Estimates for ideal, clean interfaces

compound & method & work of separation [J/m2] \\
\hline
GeS(100) covered by Ba$_{2}$PbO$_{4}$(001) & ML-estimated r2SCAN+rVV10 & 0.92 \\